formula  space group  system  method  ΔE_f [eV]
W2MoSe6  P63/mcm  neutral Se vacancy, Se-rich  ML-r2SCAN+rVV10  3.14
VTiO3  R3c  neutral vacancy on the oxygen sublattice, O-rich conditions  ML-DFT-r2SCAN  6.11
Al5GaZn4Se12  P1  neutral vacancy on the selenium sublattice, Se-rich conditions  ML-r2SCAN+rVV10  3.16
YScO4  P2_1/c  neutral vacancy on the oxygen sublattice, O-rich conditions  ML-DFT-r2SCAN  1.02
Pt3LaSi2  P6/mmm  neutral vacancy on the platinum sublattice, Pt-rich conditions  ML-DFT-r2SCAN  1.13
ZrInHgSb4  P-3m1  neutral Hg vacancy, Hg-rich  ML-DFT-r2SCAN  0.52
Hf3BaB3  Cmcm  neutral Ba vacancy, Ba-rich  ML-DFT-r2SCAN  1.30
PdFeAs  P-62m  neutral vacancy on the iron sublattice, Fe-rich conditions  ML-DFT-r2SCAN  -0.20